Machine-learning estimates, not calculations

Formula	Symmetry	System	Method	Result
alpha-Al2O3	R-3c	Ti on Al's site next to interstitial Na	ML-estimated hybrid DFT (HSE06)	E_bind ((Ti_Al-Na_i)¹⁺ from Ti_Al⁰ + Na_i¹⁺, positive if bound) 0.14 eV
orthorhombic hafnium oxide (HfO2)	Pca21	Y substitutional on Hf next to a Ni interstitial (Y_Hf–Ni_i)	surrogate hybrid DFT (HSE06)	E_bind (neutral pair from neutral constituents, positive if bound) 3.06 eV
indium phosphide (InP)	-	O substitutional on P next to a Sc substitutional on In (OP–ScIn)	estimated hybrid DFT (HSE06)	E_bind (E_F at midgap, positive if bound) 0.41 eV
2H-MoS2	P63/mmc	Si on Mo's site next to interstitial Mn	ML-estimated hybrid DFT (HSE06)	E_bind (E_F at the VBM, positive if bound) 1.43 eV
alpha-quartz GeO2	P3121	Mg on Ge's site next to interstitial Li	ML-predicted hybrid DFT (HSE06)	E_bind (neutral pair from neutral constituents, positive if bound) 4.4 eV
romarchite (SnO)	-	C substitutional on O next to a F interstitial (C_O–F_i)	ML-estimated hybrid DFT (HSE06)	E_bind (neutral pair from neutral constituents, positive if bound) 0.88 eV
monoclinic ZrO2	P21/c	B on Zr's site next to In on Zr's site	estimated hybrid DFT (HSE06)	E_bind ((B_Zr-In_Zr)¹⁺ from B_Zr¹⁺ + In_Zr⁰, positive if bound) 1.26 eV
4H-SiC	-	Ga substitutional on Si next to a Ni interstitial (Ga_Si–Ni_i)	ML-predicted hybrid DFT (HSE06)	E_bind ((Ga_Si-Ni_i)¹⁻ from Ga_Si¹⁻ + Ni_i⁰, positive if bound) 0.22 eV
gallium nitride (GaN)	-	Se substitutional on N next to a W substitutional on Ga (SeN–WGa)	ML-predicted hybrid DFT (HSE06)	E_bind ((Se_N-W_Ga)¹⁺ from Se_N¹⁺ + W_Ga⁰, positive if bound) 0.45 eV
diamond-cubic Ge	Fd-3m	In on Ge's site next to Si on Ge's site	ML-estimated hybrid DFT (HSE06)	E_bind (neutral pair from neutral constituents, positive if bound) 0 eV
zinc telluride (ZnTe)	-	C interstitial next to a H interstitial (C_i–H_i)	ML-hybrid DFT (HSE06)	E_bind ((C_i-H_i)¹⁺ from C_i⁰ + H_i¹⁺, positive if bound) 1.09 eV
tetragonal SrTiO3	-	As substitutional on Ti next to a Br substitutional on O (AsTi–BrO)	ML-predicted hybrid DFT (HSE06)	E_bind (E_F at the CBM, positive if bound) 0.34 eV
aluminum nitride (AlN)	-	Ca substitutional on Al next to a Na substitutional on Al (CaAl–NaAl)	ML-predicted hybrid DFT (HSE06)	E_bind ((Ca_Al-Na_Al)²⁺ from Ca_Al¹⁺ + Na_Al¹⁺, positive if bound) 0.4 eV
β-Ga2O3	C2/m	Sb substitutional on Ga next to an O vacancy defect (SbGa–VO)	surrogate hybrid DFT (HSE06)	E_bind ((Sb_Ga-Vac_O)⁴⁺ from Sb_Ga²⁺ + Vac_O²⁺, positive if bound) -1.5 eV
Si2N2O	Cmc21	Cl on N's site next to N on O's site	ML-estimated hybrid DFT (HSE06)	E_bind (neutral pair from neutral constituents, positive if bound) 2.12 eV
α-quartz SiO2	-	Hf substitutional on Si next to a vanadium interstitial	ML-hybrid DFT (HSE06)	E_bind (neutral pair from neutral constituents, positive if bound) 0.62 eV
Si	-	Pd at a substitutional site next to Zn at a substitutional site (PdSi–ZnSi)	estimated hybrid DFT (HSE06)	E_bind ((Pd_Si-Zn_Si)¹⁻ from Pd_Si⁰ + Zn_Si¹⁻, positive if bound) 1.36 eV
monoclinic hafnium zirconium oxide (HfZrO4)	Pc	N substitutional on O next to a Mn interstitial (N_O–Mn_i), ordered alloy phase	ML-estimated hybrid DFT (HSE06)	E_bind (Fermi level at the host's own trapped hole's level, positive if bound) -3.32 eV
bixbyite In2O3	Ia-3	S substitutional on O next to a F interstitial (S_O–F_i)	ML-hybrid DFT (HSE06)	E_bind ((S_O-F_i)³⁺ from S_O⁴⁺ + F_i¹⁻, positive if bound) 1.78 eV
zinc-blende ZnS	F-43m	Ca on Zn's site next to Sr on Zn's site	ML-estimated hybrid DFT (HSE06)	E_bind (E_F at the VBM, positive if bound) -0.07 eV
monoclinic indium gallium zinc oxide (InGaZnO4)	P2/m	La substitutional on In next to an Y substitutional on In (LaIn–YIn), ordered alloy phase	ML-hybrid DFT (HSE06)	E_bind ((La_In-Y_In)⁰ from La_In⁰ + Y_In⁰, positive if bound) 0.07 eV
h-BN	P63/mmc	P on B's site next to Si on N's site	ML-hybrid DFT (HSE06)	E_bind ((P_B-Si_N)¹⁻ from P_B⁰ + Si_N¹⁻, positive if bound) 1.84 eV
zinc-blende GaAs	F-43m	Be on Ga's site next to Y on Ga's site	estimated hybrid DFT (HSE06)	E_bind (E_F at the VBM, positive if bound) 0.13 eV
magnesium oxide (MgO)	-	Sb substitutional on Mg next to a H interstitial (Sb_Mg–H_i)	estimated hybrid DFT (HSE06)	E_bind (neutral pair from neutral constituents, positive if bound) 2.8 eV